{"formula": "CaRh2Sn", "sg": "P4/mmm", "xc": "ML-r²SCAN", "ε_2^inter(0.75 eV)": 40.7}
{"formula": "Hf₃In₉Cu₈Pt₁₆", "sg": "#147", "xc": "ML-r²SCAN", "ε_2^inter(0.75 eV)": 53}
{"formula": "Fe₂ScVGa₃Si₂", "sg": "#38", "xc": "ML-r²SCAN", "ε_2^inter(0.75 eV)": 33.5}
{"formula": "Ru₃Co₃Pd₂", "sg": "#71", "xc": "ML-r²SCAN", "ε_2^inter(0.75 eV)": 102}
{"formula": "Zr₈GaC₃S₂", "sg": "#6", "xc": "ML-r²SCAN", "ε_2^inter(0.75 eV)": 34.8}
{"formula": "La3AlVCu2Si4", "sg": "P2/m", "xc": "ML-r²SCAN", "ε_2^inter(0.75 eV)": 28.4}
{"formula": "Mg₂Cu₂Zn₁₅", "sg": "#166", "xc": "ML-r²SCAN", "ε_2^inter(0.75 eV)": 86}
{"formula": "Mg3GaCoIr3Rh", "sg": "Pmmn", "xc": "ML-r²SCAN", "ε_2^inter(0.75 eV)": 39.4}
{"formula": "Ti6Ga2P", "sg": "P-62m", "xc": "ML-r²SCAN", "ε_2^inter(0.75 eV)": 36.6}
{"formula": "BaSrCaMg", "sg": "#99", "xc": "ML-r²SCAN", "ε_2^inter(0.75 eV)": 41.1}
{"formula": "Fe₅Rh₄Cu", "sg": "#123", "xc": "ML-r²SCAN", "ε_2^inter(0.75 eV)": 25.7}
{"formula": "Mg₄Nb₅Al", "sg": "#123", "xc": "ML-r²SCAN", "ε_2^inter(0.75 eV)": 47.2}
{"formula": "S2Zn5Al", "sg": "Cmcm", "xc": "ML-r²SCAN", "ε_2^inter(0.75 eV)": 20.2}
{"formula": "La₄BiSe₂S", "sg": "#10", "xc": "ML-r2SCAN+rVV10", "ε_2^inter(0.75 eV)": 21.2}
{"formula": "Sc9Ta2Ti3FeSn3", "sg": "P4/mmm", "xc": "ML-r²SCAN", "ε_2^inter(0.75 eV)": 42.9}
{"formula": "Ca2ScCoSn3Ru3Pt4", "sg": "P1", "xc": "ML-r²SCAN", "ε_2^inter(0.75 eV)": 37.0}
{"formula": "LaAl₆InGa₅Fe₄", "sg": "#216", "xc": "ML-r²SCAN", "ε_2^inter(0.75 eV)": 46.7}
{"formula": "Li₂Ag₂ScTe₄", "sg": "#164", "xc": "ML-r²SCAN", "ε_2^inter(0.75 eV)": 10.3}
{"formula": "YMg₃Pd", "sg": "#11", "xc": "ML-r²SCAN", "ε_2^inter(0.75 eV)": 65}
{"formula": "Sr₂Pd₃RhAl₄", "sg": "#115", "xc": "ML-r²SCAN", "ε_2^inter(0.75 eV)": 58}
{"formula": "Sr₃LaSi₁₆", "sg": "#139", "xc": "ML-r²SCAN", "ε_2^inter(0.75 eV)": 47.8}
{"formula": "Y₆Cr₂In", "sg": "#71", "xc": "ML-r²SCAN", "ε_2^inter(0.75 eV)": 40.4}
{"formula": "La₄Si₃Tc₆Bi₂", "sg": "#160", "xc": "ML-r²SCAN", "ε_2^inter(0.75 eV)": 33.4}
{"formula": "La₃Mg₇Ge₄", "sg": "#12", "xc": "ML-r²SCAN", "ε_2^inter(0.75 eV)": 32.4}